Learned estimates of DFT results for real and hypothetical materials

We ran ML-r2SCAN on Au3 Co2 Ga9 Pd12 Pt6 Y6 [P2_1/m] and found that its plasmonic quality −ε1/ε2 at 633 nm is 0.24. When SrV8Zn2 [C2/m] is calculated with ML-r2SCAN, the plasmonic quality −ε1/ε2 at 633 nm is 0.01.